Estimates, from a fitted model

Columns: ML-estimated hardness [GPa]; ML-estimated enthalpy of formation ΔH_f [eV/atom]
Nb2PtNiSn2: 5.7 -0.42
SiC4Rh4: 11.1 -0.02
TaNbWMoB: 14.3 -0.32
La0.25Ce0.75: 0.359 -0.07
Mg5Ge: 2.46 -0.13
Ta0.93Re0.07: 3.12 -0.06
Fm-3m LiCuNi: 2.78 -0.05
K3PtH4.6Br0.4: 1.10 -0.58
R-3m Ge3.258Si0.75As2.92: 3.93 -0.07
B0.98Rh0.02: 30.9 -0.09
YPt2Si: 6.7 -1.2
EuPd1.9Cu0.1Si2: 5.2 -0.8
Ti15Cr4Si12B6: 16.8 -0.79
InNb4N3: 4.53 -1.0
GeBr4Cl10: 0.73 -0.39
B10H11: 1.62 -0.11
HgCaO2: 3.21 -2.0
Dy4Ni10.48In20.52: 3.70 -0.36
TaGe: 7.3 -0.33
Si0.0475Sn0.0025Te2.9As1.9: 1.31 -0.06
CeRh3Si: 5.8 -0.9
Ru2AlB2: 10.9 -0.48
Ag12Sb4S13: 1.13 -0.21
Zn2As: 2.54 -0.17
Pt0.49Cu0.51: 3.33 -0.13
Ir0.93Ni0.0006Pt0.0294Cu0.01Te1.98S0.04Bi0.01: 2.37 -0.29
Pbam HoCrSi4: 9.0 -0.45
SrSn3: 1.31 -0.49
GdCo1.96Ni0.04Ge2: 5.5 -0.58
TmVB4: 21.7 -0.78
Cs6NiS4: 1.01 -1.1
Tl3V: 0.89 0.19